Approximate values from a learned model for materials that may not exist (not first-principles results):

Task: estimate the ML-r2SCAN+rVV10 result for amorphous Ta54La34Ti12 oxide (remark: a learned potential made the glass).
Answer: energy of formation from the elements -3.36 eV per atom